Estimates, from a fitted model

The accepted ML-estimated electrical resistivity of Tl0.95Cs0.05Bi2 is 120 μΩ cm.